compound	space group	system	functional	result
intermetallic Mg₅CuAg₄(103)	P4/mmm, tetragonal	-	ML-RPBE	adsorption energy of CH3 by RPBE 0.9 eV
intermetallic CuAuAl(001)	I4mm, tetragonal	-	ML-RPBE	adsorption energy of H by RPBE 0.1 eV
RhPt2Te2	Ibam	(010) surface	ML-DFT-r2SCAN	adsorption energy of OOH by r2SCAN 4.3 eV
TiC	Fm-3m	(100) surface	ML-DFT-r2SCAN	adsorption energy of H by r2SCAN -0.6 eV